Estimates for ideal, clean interfaces

With ML-predicted r2SCAN+rVV10, we obtain for Fm-3m Rb2Se(110) on Pnma NdScO3(100) a W_sep of 0.84 J/m².